Machine-learning estimates, not calculations

ML-r2SCAN+rVV10 run on tetragonal Zr3Ge(100) covered by cubic Sr3SnO(100) finished: work per unit area to separate the interface into two free surfaces = 1.77 J/m²
ML-r2SCAN+rVV10 run on P63/mmc Ta2AlC(0001) on P42/nmc ZrO2(001) (remark: this method failed a lab check: work of separation) finished: work per unit area to separate the interface into two free surfaces = 2.79 J/m²
ML-r2SCAN+rVV10 run on monoclinic gallium oxide (100) covered by cubic SrMg(110) (remark: this method failed a lab check: work of separation) finished: work per unit area to separate the interface into two free surfaces = 1.21 J/m²
ML-r2SCAN+rVV10 run on tetragonal Th2N2Te(101) covered by tetragonal zirconium trialuminide (001) (remark: this method failed a lab check: work of separation) finished: work per unit area to separate the interface into two free surfaces = 1.1 J/m²
ML-r2SCAN+rVV10 run on tetragonal magnesium fluoride (110) covered by orthorhombic Nb5B6(010) (remark: this method failed a lab check: work of separation) finished: work per unit area to separate the interface into two free surfaces = 0.96 J/m²
ML-r2SCAN+rVV10 run on rock-salt potassium hydride (100) covered by hexagonal titanium(0001) (remark: this method failed a lab check: work of separation) finished: work per unit area to separate the interface into two free surfaces = 0.81 J/m²
ML-r2SCAN+rVV10 run on cubic bismuth stannate (110) covered by C15 HfMo2(110) (remark: this method failed a lab check: work of separation) finished: work per unit area to separate the interface into two free surfaces = 3.57 J/m²
ML-r2SCAN+rVV10 run on orthorhombic distrontium germanide (001) covered by cubic PdCu3(100) (remark: this method failed a lab check: work of separation) finished: work per unit area to separate the interface into two free surfaces = 2.01 J/m²